Approximate values from a learned model (not simulated directly):

When RbMgF3 in P63/mmc is calculated with ML-r²SCAN+U, the shear modulus is 35.8 GPa. We ran ML-r²SCAN with HSE06 band edges on a magnesium self-interstitial in AgMg2P2O8 in I4cm (at the chemical potential limit most favorable to the defect) (remark: further charges may be stable) and found that its formation energy with Fermi level in mid gap is 2.09 eV. We ran ML-r²SCAN+rVV10 on a learned potential's paths on antimony diffusing interstitially in gallium(III) antimonide in F-43m (path: the easiest) and found that its migration barrier is 0.32 eV. When the single-layer WSe2–a-ErPrO3 interface is calculated with ML-r²SCAN with hybrid band edges (remark: a learned potential made the glass; this method failed a lab check; 4f levels left out), the electron barrier is 2.83 eV. We ran ML-r²SCAN+rVV10 with HSE06 band edges on Cr(110) on GeO2(101) (rutile structure) and found that its electron barrier is 0.40 eV. We ran ML-DFT (r2SCAN) on LaB2C2 in I4/mcm and found that its plasma frequency is 4.74 eV. When amorphous La48Mn31Al17W4 oxide is calculated with ML-DFT (r2SCAN) (remark: a learned potential made the glass), the static dielectric constant is 18.1. We ran ML-r²SCAN+rVV10 on triclinic HfZrO4(001) [baddeleyite (001)] grown on BiO2(100) (remark: this method failed a lab check) and found that its work of separation is 0.94 J/m². We ran ML-hybrid DFT (HSE06) on the (100) face of Cs5CuP2PtS7 in I4/mcm (from the bulk band edges) and found that its ionization energy is 4.05 eV. We ran ML-r²SCAN+rVV10 on amorphous B42Al25Ca20Na13 oxide (remark: a learned potential made the glass) and found that its density is 2.52 g/cm³. We ran ML-DFT (r2SCAN) on PbTi7Gd4Ca4O26 in P2_1/m and found that its formation energy is -3.35 eV/atom. When UN2(110) with a NbIr3(100) overlayer is calculated with ML-r²SCAN+rVV10 with HSE06 band edges (remark: this method failed a lab check), the electron barrier is 0.23 eV. We ran ML-DFT (r2SCAN) on BeAlGeN3 in P1 and found that its formation energy is -1.03 eV/atom. When a sulfur self-interstitial in V4MnS8 in P1 is calculated with ML-hybrid DFT (HSE06) (remark: further charges may be stable), the transition level above valence band (+1/0) is 0.48 eV. When Sn2Si15 in P222_1 (300 K) is calculated with ML-DFT (r2SCAN), the isotopically pure lattice thermal conductivity is 17.7 W/(m K). We ran ML-r²SCAN with HSE06 band edges on antisite selenium on the sulfur sublattice in Al2Tl2SeS3 in C2 (at the chemical potential limit most favorable to the defect) (remark: further charges may be stable) and found that its formation energy with Fermi level in mid gap is -0.04 eV. When a Ti3Ir/Si(001) Schottky contact is calculated with ML-r²SCAN with HSE06 band edges (remark: this method failed a lab check), the electron barrier is 0.30 eV. When the La3V–a-HfO2 interface is calculated with ML-DFT (r2SCAN) (remark: a learned potential made the glass), the unrelaxed work of separation is 3.22 J/m². When Pbcn CaNb2O6(010) on P-3m1 CaI2(0001) is calculated with ML-r²SCAN+rVV10 with HSE06 band edges, the valence offset (film less substrate) is -1.64 eV. We ran ML-DFT (r2SCAN) on the (110) face of La8Tc in Fmmm and found that its surface energy is 0.69 J/m2. When InSc2N3 in I4/mmm is calculated with ML-DFT (r2SCAN) (remark: without LO-TO splitting), the highest zone-center phonon frequency is 595 cm-1. When GaYSr2O5 in P-1 is calculated with ML-DFT (r2SCAN), the predicted band gap is 4.02 eV. We ran ML-r²SCAN+rVV10 on Al5Tl3As8 in P-4 and found that its shear modulus is 33.9 GPa. When PaLiBr6 in C2 is calculated with ML-r²SCAN+rVV10, the mean electron effective mass is 33 m_e.